Estimated by a model fitted to DFT

LaGaO$_{3}$(100) grown on NaCl(110); ML-predicted r2SCAN+rVV10; work per unit area to separate the interface into two free surfaces 1 J/m^2
SrSn(111) grown on CaMg$_{2}$N$_{2}$(0001); ML-predicted r2SCAN+rVV10 (remark: this method failed a lab check: work of separation); work per unit area to separate the interface into two free surfaces 0.7 J/m^2
I4/mcm CoSn2(100) on Pnnm CaCl2(100); ML-predicted r2SCAN+rVV10 (remark: this method failed a lab check: work of separation); work per unit area to separate the interface into two free surfaces 0.2 J/m^2
ZnAl$_{2}$S$_{4}$(111) grown on CaH$_{2}$(001); ML-predicted r2SCAN+rVV10; work per unit area to separate the interface into two free surfaces 1.4 J/m^2
Ga(010) on a berlinite-type AlPO$_{4}$(10$\bar{1}$2) substrate; ML-predicted r2SCAN+rVV10 (remark: this method failed a lab check: a work of adhesion's change between two substrates); reversible work per unit area to separate the interface into two free surfaces 0.4 J/m^2
TmMg(110) grown on InGaSb$_{2}$(001) [zincblende (100)]; ML-predicted r2SCAN+rVV10 (remark: this method failed a lab check: work of separation); work per unit area to separate the interface into two free surfaces 2 J/m^2
CuAu(101) grown on Ta$_{2}$Ni(110); ML-predicted r2SCAN+rVV10; work per unit area to separate the interface into two free surfaces 4.2 J/m^2
Pa(110) grown on hexagonal GaN(11$\bar{2}$0); ML-predicted r2SCAN+rVV10 (remark: this method failed a lab check: work of separation); work per unit area to separate the interface into two free surfaces 3.6 J/m^2
ErMg(110) grown on Ba$_{3}$SnO(110); ML-predicted r2SCAN+rVV10; work per unit area to separate the interface into two free surfaces 0.9 J/m^2
Pm-3m ThTe(111) on I4/mmm Gd2BiO2(001); ML-predicted r2SCAN+rVV10; work per unit area to separate the interface into two free surfaces 2.4 J/m^2
Pt$_{2}$Si(101) grown on Ge$_{2}$As$_{2}$Te$_{5}$(0001); ML-predicted r2SCAN+rVV10 (remark: this method failed a lab check: work of separation); work per unit area to separate the interface into two free surfaces 1.3 J/m^2
P42/mnm MoO2(100) on P4/nmm BiOBr(001); ML-predicted r2SCAN+rVV10 (remark: this method failed a lab check: work of separation); work per unit area to separate the interface into two free surfaces 0.2 J/m^2
Y$_{4}$C$_{5}$(110) grown on NiSi$_{2}$(111); ML-predicted r2SCAN+rVV10; work per unit area to separate the interface into two free surfaces 2.2 J/m^2
Pm-3n Nb3Pt(111) on Im-3m Li(111); ML-predicted r2SCAN+rVV10; work per unit area to separate the interface into two free surfaces 2.4 J/m^2
Fm-3m TiN(100) on Fd-3m TiW(100) [bcc (100)]; ML-predicted r2SCAN+rVV10; work per unit area to separate the interface into two free surfaces 2.4 J/m^2
CoAl(110) on a Re-terminated rhenium diboride-type ReB$_{2}$(0001) substrate; ML-predicted r2SCAN+rVV10 (remark: this method has passed no lab check, and failed one on pairs that react); reversible work per unit area to separate the interface into two free surfaces 4.8 J/m^2
Pm-3m NdB6(111) on P63/mmc Hf2S(10-10); ML-predicted r2SCAN+rVV10; work per unit area to separate the interface into two free surfaces 1.6 J/m^2
Fe(110) grown on K$_{2}$SiF$_{6}$(110); ML-predicted r2SCAN+rVV10 (remark: this method failed a lab check: work of separation); work per unit area to separate the interface into two free surfaces 0.4 J/m^2
SrAg$_{5}$(0001) grown on Al(111); ML-predicted r2SCAN+rVV10; work per unit area to separate the interface into two free surfaces 2.1 J/m^2
Im-3m Mo(100) on I-42d CuPN2(110); ML-predicted r2SCAN+rVV10 (remark: this method failed a lab check: work of separation); work per unit area to separate the interface into two free surfaces 3.9 J/m^2
Fd-3m NdPt2(111) on P-31m PbSb2O6(11-20); ML-predicted r2SCAN+rVV10 (remark: this method failed a lab check: work of separation); work per unit area to separate the interface into two free surfaces 3.4 J/m^2
As$_{2}$Se$_{3}$(010) grown on Lu$_{2}$WO$_{6}$(001); ML-predicted r2SCAN+rVV10; work per unit area to separate the interface into two free surfaces 0.4 J/m^2
TaGe$_{2}$(10$\bar{1}$0) grown on CuAu$_{3}$(100); ML-predicted r2SCAN+rVV10; work per unit area to separate the interface into two free surfaces 2.7 J/m^2
MoP(10$\bar{1}$0) grown on LaBO$_{3}$(101); ML-predicted r2SCAN+rVV10 (remark: this method failed a lab check: work of separation); work per unit area to separate the interface into two free surfaces 0.7 J/m^2
ZrW$_{2}$(110) grown on Na$_{2}$PtO$_{2}$(001); ML-predicted r2SCAN+rVV10 (remark: this method failed a lab check: work of separation); work per unit area to separate the interface into two free surfaces 2.1 J/m^2
Im-3m V(100) on R3c LiTaO3(11-20); ML-predicted r2SCAN+rVV10 (remark: this method failed a lab check: work of separation); work per unit area to separate the interface into two free surfaces 2.5 J/m^2
Fm-3m PtIn2(111) on Fm-3m Ir2P(100); ML-predicted r2SCAN+rVV10; work per unit area to separate the interface into two free surfaces 2.9 J/m^2
NiGe(101) grown on InN(10$\bar{1}$0); ML-predicted r2SCAN+rVV10 (remark: this method failed a lab check: work of separation); work per unit area to separate the interface into two free surfaces 2 J/m^2
fcc Co(111) grown on BiOI(001); ML-predicted r2SCAN+rVV10 (remark: this method failed a lab check: work of separation); work per unit area to separate the interface into two free surfaces 0.6 J/m^2
NdAlO$_{3}$(01$\bar{1}$2) grown on TaON(100); ML-predicted r2SCAN+rVV10; work per unit area to separate the interface into two free surfaces 2.3 J/m^2
BeS(111)B grown on PtS(100); ML-predicted r2SCAN+rVV10; work per unit area to separate the interface into two free surfaces 1.5 J/m^2
YPt$_{2}$(100) grown on Zr$_{5}$Si$_{3}$(10$\bar{1}$0); ML-predicted r2SCAN+rVV10; work per unit area to separate the interface into two free surfaces 3.4 J/m^2